Estimates, from a fitted model

For each compound: ML-estimated thermal conductivity [W/m·K]; ML-estimated point of fusion [K]
K4YF7: 2.22, 1211
In3Se6Bi: 0.65, 1070
AgB: 48.2, 1365
CuSbS6: 1.74, 656
Mg2Sn0.1Si0.9: 4.84, 1299
ScZr3As2: 13.9, 2226
Hf7Ti0.9Ru0.1O16: 3.61, 2334
Pb4GdB3O10: 1.13, 1322
Cd0.2In2.16Ga0.24Ag0.4Te4: 0.88, 1004
SrEuAgSe3: 0.95, 1376
BaBiTe2.86Se0.14: 0.52, 1154
La3IF12: 1.42, 1189
NdRhCd3: 21.1, 1155
TbCoPb: 1.89, 1431
FeZnPO: 5.6, 1342
BeCr3SnP5: 4.50, 1402
ZnSeO2: 2.35, 933
Eu3Al5Ga6O21: 4.52, 1949
AgBiO2: 1.75, 1201
GdY3P6Se6O33: 2.30, 1169
CaSrGeO4: 2.84, 2014
Tl0.95K0.05SbS2: 0.88, 745
Zn0.75Ni0.25O: 8.0, 1869
Zr3B15Ir10: 12.8, 2072